Rough figures, taken from calculations and perturbed at random

At the approximate HSE level, Cl incorporated on the O sublattice adjacent to Be incorporated on the Ga sublattice in monoclinic gallium oxide shows a (+1/+2) CTL above the VBM of 0.19 eV.

At the approximate HSE level, Zr on Si's site next to interstitial O in alpha-quartz SiO2 (space group P3221) shows a (+1/+2) CTL below the CBM of 7.15 eV.

According to approximate HSE, Mo_i migration in θ-alumina (charge state +2, unpaired electrons: 2) has a migration barrier along [0 1 0] of 0.94 eV.

At the approximate HSE level, Ta incorporated on the Hf sublattice adjacent to Al incorporated on the Hf sublattice in ferroelectric orthorhombic hafnium oxide (remark: the host may rearrange around Al_Hf(+1)) shows an Eb ((Al_Hf-Ta_Hf)⁺² formed from Al_Hf⁺¹ + Ta_Hf⁺¹, positive = bound) of 0.2 eV.

According to approximate HSE, an Y vacancy adjacent to F incorporated on the O sublattice in bixbyite yttrium oxide (remark: at or just beyond a band edge in HSE06) has a (-4/-2) CTL above the VBM of 5.98 eV.

According to approximate r²SCAN, O migration by the interstitial mechanism in CdTe (space group F-43m) (zinc-blende, charge -2) (remark: The lowest form's or the saddle's largest moves, in the smaller cell and then in HSE06, add up to over 0.8 Å, so HSE06's value is less sure) has a migration barrier in all three dimensions of 1.69 eV.

According to approximate HSE, Zn incorporated on the Sn sublattice adjacent to Al incorporated on the Sn sublattice in tetragonal rutile tin dioxide (remark: the host may rearrange around Al_Sn–Zn_Sn(0)) has an Eb ((Al_Sn-Zn_Sn)⁰ formed from Al_Sn⁰ + Zn_Sn⁰, positive = bound) of 0.78 eV.

At the approximate HSE level, Mg incorporated on the B sublattice adjacent to C incorporated on the N sublattice in hexagonal boron nitride (remark: C_N–Mg_B(-1) has rearranged away from the named sites; C_N–Mg_B(-2) has rearranged away from the named sites) shows a (-2/-1) CTL above the VBM of 2.88 eV.

At the approximate HSE level, In_i migration in zinc-blende gallium antimonide (charge state +1) shows a migration barrier in all three dimensions of 1.7 eV.

At the approximate HSE level, Mg incorporated on the Sc sublattice adjacent to Mg incorporated on the Sc sublattice in cubic scandium oxide (remark: the host may rearrange around Mg_Sc–Mg_Sc(+1); the host may rearrange around Mg_Sc(+1)) shows an Eb ((Mg_Sc-Mg_Sc)⁺¹ formed from Mg_Sc⁰ + Mg_Sc⁺¹, positive = bound) of 0.95 eV.

At the approximate HSE level, Cl incorporated on the C sublattice adjacent to B incorporated on the Si sublattice in 4H-silicon carbide shows an Eb ((B_Si-Cl_C)⁻¹ formed from B_Si⁻¹ + Cl_C⁰, positive = bound) of 1.6 eV.

According to approximate HSE, Au_i migration in rock-salt magnesium oxide (charge state -1) has a migration barrier in all three dimensions of 1.24 eV.

At the approximate HSE level, Be incorporated on the Ga sublattice adjacent to B incorporated on the Ga sublattice in alpha-gallium nitride shows an Eb ((B_Ga-Be_Ga)⁻¹ formed from B_Ga⁰ + Be_Ga⁻¹, positive = bound) of -0.44 eV.

At the approximate HSE level, Mg on C's site next to N on C's site in C (space group Fd-3m) shows an Eb ((Mg_C-N_C)⁰ formed from Mg_C⁻¹ + N_C⁺¹, positive = bound) of 3.96 eV.

At the approximate HSE level, Ti incorporated on the Zr sublattice adjacent to Mg incorporated on the Zr sublattice in baddeleyite (zirconia) shows an Eb ((Mg_Zr-Ti_Zr)⁻² formed from Mg_Zr⁻² + Ti_Zr⁰, positive = bound) of 0.66 eV.

According to approximate HSE, Si incorporated on the In sublattice adjacent to a P-on-In antisite in ZB indium phosphide has an Eb (neutral defects, positive = bound) of 0.96 eV.

At the approximate HSE level, H in an interstitial position adjacent to Al incorporated on the Zn sublattice in zinc-blende ZnSe shows an Eb (neutral defects, positive = bound) of 2.42 eV.

At the approximate HSE level, a Ga vacancy adjacent to Be incorporated on the Ga sublattice in CuAu-type GaInAs2 (ordered alloy) (remark: Be_Ga–v_Ga(0) can rearrange into a lower defect; the host may rearrange around Be_Ga–v_Ga(0); Be_Ga–v_Ga can rearrange into a lower defect; v_Ga can rearrange into a lower defect) shows an Eb ((Be_Ga-V_Ga)⁰ formed from Be_Ga⁻¹ + V_Ga⁻¹ + 2 h⁺, positive = bound) of 0.09 eV.

At the approximate HSE level, Ti migration by the interstitial mechanism in ZnTe (space group F-43m) (zinc-blende, charge +1, unpaired electrons: 3) shows a migration barrier in all three dimensions of 1.78 eV.

At the approximate HSE level, O in an interstitial position adjacent to a Ge vacancy in zinc-blende SiGe (ordered alloy) (remark: the host may rearrange around v_Ge–O_i(-1); v_Ge–O_i can rearrange into a lower defect) shows a (-1/0) CTL above the VBM of 0.61 eV.

At the approximate HSE level, Si incorporated on the Al sublattice adjacent to Hf incorporated on the Al sublattice in w-aluminum nitride shows an Eb ((Hf_Al-Si_Al)⁰ formed from Hf_Al⁻¹ + Si_Al⁺¹, positive = bound) of 1.04 eV.

At the approximate HSE level, P incorporated on the Si sublattice adjacent to B incorporated on the Si sublattice in β-silicon nitride (remark: some electrons of B_Si–P_Si(-4) may be the host's own; B_Si–P_Si(-4) may not be converged; some electrons of P_Si(-3) may be the host's own) shows an Eb ((B_Si-P_Si)⁻⁴ formed from B_Si⁻¹ + P_Si⁻³, positive = bound) of -1.06 eV.

According to approximate r²SCAN, K_i migration in zinc-blende ZnS (charge state +1) (remark: The lowest form's or the saddle's largest moves, in the smaller cell and then in HSE06, add up to over 0.8 Å, so HSE06's value is less sure) has a migration barrier in all three dimensions of 0.76 eV.

At the approximate HSE level, an In vacancy adjacent to Si incorporated on the In sublattice in bixbyite indium oxide (space group Ia-3) shows an Eb ((Si_In-V_In)⁻² formed from Si_In⁺¹ + V_In⁻³, positive = bound) of 1.53 eV.